Output of a DFT surrogate for materials that may not exist.

compound & symmetry & system & method & result \\
\hline
Cs$_2$CdGeSe$_4$ & #15 & temperature: 300 & ML-r2SCAN+rVV10 & mean lattice thermal conductivity with one isotope of each element at 300 K by the Boltzmann equation in r2SCAN 0.294 W/(m K) \\
Na$_4$Cd$_2$SiGe$_3$S$_{12}$ & #9 & - & ML-DFT (r2SCAN) & mean lattice thermal conductivity with one isotope of each element at 300 K by the Boltzmann equation in r2SCAN 0.48 W/(m K) \\
Rb$_2$GdScO$_4$ & #13 & - & ML-DFT (r2SCAN) & mean lattice thermal conductivity with one isotope of each element at 300 K by the Boltzmann equation in r2SCAN 4.4 W/(m K) \\
Bi$_2$Se$_2$S & #166 & - & ML-DFT (r2SCAN) & mean lattice thermal conductivity with one isotope of each element at 300 K by the Boltzmann equation in r2SCAN 2.22 W/(m K) \\
ZnAl2S2Se2 & C2 & at 300 K & ML-r2SCAN+rVV10 & isotopically pure lattice thermal conductivity 11.4 W/(m K) \\
Cu$_2$HfSe$_3$ & #12 & - & ML-r2SCAN+rVV10 & mean lattice thermal conductivity with one isotope of each element at 300 K by the Boltzmann equation in r2SCAN 1.58 W/(m K) \\
MgGa$_2$S$_4$ (magnesium thiogallate) & #111 & at 300 K & ML-DFT (r2SCAN) & isotopically pure lattice thermal conductivity 15.5 W/(m K) \\
Ra$_2$SnSe$_2$S$_2$ & #12 & at 300 K & ML-r2SCAN+rVV10 & isotopically pure lattice thermal conductivity 1.14 W/(m K) \\
ScIn$_7$O$_{12}$ & #194 & at 300 K & ML-r2SCAN+U & isotopically pure lattice thermal conductivity 10.6 W/(m K) \\
Cu$_2$ZnSiTe$_2$O$_2$ & #5 & - & ML-DFT (r2SCAN) & mean lattice thermal conductivity with one isotope of each element at 300 K by the Boltzmann equation in r2SCAN 2.75 W/(m K) \\
Al(ClO3)3 & P-42m & at 300 K & ML-DFT (r2SCAN) & isotopically pure lattice thermal conductivity 1.97 W/(m K) \\
RhIrS$_3$ & #148 & at 300 K & ML-DFT (r2SCAN) & isotopically pure lattice thermal conductivity 23.3 W/(m K) \\